compound, symmetry, system, method, remark, result
"AlAs/In0.1875Al0.3125Ga0.5As heterojunction, strained to GaAs (001)", -, -, ML-HSE06+SOC, this method failed a lab check, conduction band step from AlAs to In0.1875Al0.3125Ga0.5As 0.04 eV
ZnTe(110) contacted by YPt3, -, -, ML-r2SCAN with HSE06 band edges, this method failed a lab check, n-type Schottky barrier 1.08 eV
NaCeF4, P2/m, -, ML-r2SCAN+U and HSE06, -, ε_∞ 2.21
orthorhombic Cu6ZnSn, "Cmcm, orthorhombic", -, ML-DFT-r2SCAN, -, bulk elastic modulus 136 GPa
"a-Ga–Si–Te–Se (6 at.% Ga, 39 at.% Si, 47 at.% Te and 8 at.% Se)", -, -, ML-r2SCAN+D3, a learned potential made the glass, energy of formation -0.06 eV atom⁻¹
Rb3Ag3As2, R-3m, interstitial Ag, ML-DFT-HSE06, further charges may be stable, (+/0) thermodynamic transition level above the valence band edge 1.63 eV
1L SnO supported on Pd(110), -, -, ML-r2SCAN+rVV10 with HSE06 band edges, this method failed a lab check, n-type Schottky barrier 2.19 eV
monoclinic Ce4Tm11S22, "C2/m, monoclinic", (112) face, ML-DFT-r2SCAN, -, surface energy γ 0.74 J m⁻²
Li3LaHf2Nb2O12, Pn-3, -, ML-DFT-HSE06, without LO-TO splitting, ω_max(Γ) 859 cm⁻¹
cubic Sc3InB, "Pm-3m, cubic", (110) face, ML-DFT-r2SCAN, -, surface energy γ 1.51 J m⁻²
monoclinic Ag2Cd2SeO6, "C2/m, monoclinic", -, ML-r2SCAN+U, -, effective mass of holes 1.36 m0
TiSi2(001) (C54 structure) covered by Tl(0001), -, -, ML-r2SCAN+rVV10, this method failed a lab check, ideal work of separation (W_sep) 1.23 J m⁻²
Y3Fe5O12, Ia-3d, Mn on Fe's site, "an ML model of the study of a defect (r2SCAN, against HSE06's band edges)", further charges may be stable, defect formation energy at mid-gap under the most favorable growth conditions 0.25 eV
amorphous Al68Si19C13 oxide, -, -, ML-r2SCAN+rVV10, a learned potential made the glass, formation energy E_f -3.02 eV atom⁻¹
Se in Ni at 750 K, -, -, ML-DFT-r2SCAN, -, intergranular segregation free energy -0.89 eV
tetragonal LiCdAl3Sb4, "P-42m, tetragonal", -, ML-DFT-HSE06, -, predicted E_gap 1.39 eV
amorphous SiO2/HfO2 with an oxide layer of 50% Ga and 50% Tl, -, -, ML-DFT-r2SCAN, a learned potential made the glass; this method failed a lab check; the HfO2 is largely crystalline, gate threshold voltage shift -0.747 V
cubic TmGaF6, "Fm-3m, cubic", (111) face, ML-DFT-r2SCAN, 4f levels left out, ionization potential 9.44 eV
orthorhombic Os2Ge, "Pnma, orthorhombic", -, ML-DFT-r2SCAN, -, formation energy per atom 0.22 eV atom⁻¹
triclinic H13C16Br3O7, "P-1, triclinic", -, ML-r2SCAN+D4, -, shear modulus of elasticity 5.8 GPa
"SrHfO3/LaScO3 heterojunction, strained to KTaO3 (001)", -, -, an ML model of a dielectric-dependent hybrid+SOC, this method failed a lab check, valence band step from LaScO3 to SrHfO3 -0.56 eV
orthorhombic K2Na6Fe3CoPt4O16, "Pmn21, orthorhombic", -, ML-r2SCAN+U and HSE06, -, static dielectric constant 11.0
1L BiOBr supported on ZrSiSe, -, -, ML-r2SCAN+rVV10, -, unrelaxed work of separation W_sep 0.22 J m⁻²
KAgBe2As2Se6, I222, (100) surface, ML-DFT-r2SCAN, -, ionization potential 5.46 eV